All values below are estimates from a machine-learned model of what the named method would give, not calculations or measurements. Some random noise has been added.

This section concerns the phosphorus-gold pair (P_As–Au_Al) in AlAs, whose binding energy Eb for neutral pair from neutral constituents (energy released on pairing) in surrogate DFT-HSE06 is about 0.57 eV.
The surrogate DFT-HSE06 defect-defect binding energy for the Mo vacancy adjacent to Zn on the Te sublattice in 1L molybdenum ditelluride (remark: all defects neutral) is 1.8 eV.
Using surrogate DFT-HSE06, we find that the binding energy of the complex (positive = bound) for neutral pair from neutral constituents for S on O's site next to interstitial Cu in wurtzite ZnO (P63mc) is about 0.21 eV.
If surrogate DFT-r2SCAN is used for the As-on-Si substitution at the silicon(111) face beneath a layer of TiAl₂ (relaxed from COD 1528043) (remark: an idealized interface), the resulting interfacial segregation energy (energy at the preferred interface site, taking the semiconductor interior as zero) is -0.4 eV.
Within the surrogate DFT-HSE06 approximation, the interstitial-to-cluster binding energy for one Zn atom in an interstitial position bound to the dopant-decorated vacancy Ge4V in diamond cubic Si (remark: all defects neutral) takes the value 4.9 eV.
If you need the complex binding energy (neutral defects, positive if bound) for a pair made of fluorine at the silicon position and nitrogen at the germanium position in zinc-blende GeSi (F-43m, alloy with ordered site occupancy), surrogate DFT-HSE06 gives 2.16 eV.
For a system consisting of an extra Ni atom between lattice sites at an interface site in the Y₂In/silicon(001) stack (remark: an idealized interface), the surrogate DFT-r2SCAN segregation energy (best interface site versus semiconductor bulk, negative values favour pile-up) is -1.3 eV.
Evaluating the interfacial segregation energy (energy at the preferred interface site, taking the semiconductor interior as zero) for substitutional Mg on the Si site where amorphous Zr₀.₉Y₀.₁O₁.₉₅ meets silicon(001) (remark: an idealized interface; a learned potential made the glass) with surrogate DFT-r2SCAN gives -1.5 eV.
In the surrogate DFT-r2SCAN description of interstitial Cr at the plane of contact between LaGa₂ and silicon(001) (remark: an idealized interface), the interface segregation energy is -1.1 eV.
The short answer is that the surrogate DFT-r2SCAN relaxed film-substrate work of separation for the copper(111)/TiO2-ended cubic perovskite-structured strontium titanate (001) interface with 11.9 Mn atoms per square nanometre (remark: not checked against measurements) is 2.3 J/m^2.
Here the binding energy (positive if they attract) (between neutral defects) for a complex of a P dopant on a Mo site and a Te dopant on a S site (P(Mo)–Te(S)) in 2H-molybdenum disulfide is given by surrogate DFT-HSE06 as 0.3 eV.
We report the surrogate DFT-HSE06 association energy (neutral pair from neutral constituents, positive = bound) for Ti_i-Y_Zn in cubic zinc(II) selenide as 0.9 eV.
Result for an extra Cr atom between lattice sites located at the silicon(111)/Hf₅Si₃ boundary (remark: an idealized interface), surrogate DFT-r2SCAN level, interface segregation energy: about -3.7 eV.
